formula  symmetry  system  functional  median speed (heat carriers) [km/s]
BaSrAg2Se2F2  P4mm, No. 99  T/K = 300  ML-DFT-r2SCAN  1.73
Ca2Br3Cl  C2/m, No. 12  T/K = 300  ML-r²SCAN+rVV10  1.70
ZnSb2O3Cl2  Pnma  at 300 K  ML-r²SCAN+rVV10  1.69
Sr2NBr  R-3m, No. 166  T/K = 300  ML-DFT-r2SCAN  2.20
Sr2Sn2Se3S3  F-43m, No. 216  T/K = 300  ML-DFT-r2SCAN  1.66
CaFe5O9  I422, No. 97  T/K = 300  ML-DFT-r2SCAN  3.61
CoTeS  P21/c, No. 14  T/K = 300  ML-DFT-r2SCAN  2.54
Na2LiScCl6  R-3m, No. 166  T/K = 300  ML-r²SCAN+rVV10  2.18
Ba3Ho2Cu2PbO10  C2/m, No. 12  T/K = 300  ML-DFT-r2SCAN  2.42
Sc4Hf3O12  C2/m, No. 12  T/K = 300  ML-DFT-r2SCAN  3.17
Ca2LaOsO6  P21/c, No. 14  T/K = 300  ML-DFT-r2SCAN  2.73
Ba2MgHfS5  Cmc21  at 300 K  ML-r²SCAN+rVV10  2.00
Rb2Ca3S4  Fmmm  at 300 K  ML-DFT-r2SCAN  2.12
Hg6Pb2WS3O12F8  R3, No. 146  T/K = 300  ML-DFT-r2SCAN  1.213
LaAl(BiO3)2  C2/m, No. 12  T/K = 300  ML-DFT-r2SCAN  2.20
Sr4ZrAs4  P-1, No. 2  T/K = 300  ML-DFT-r2SCAN  2.01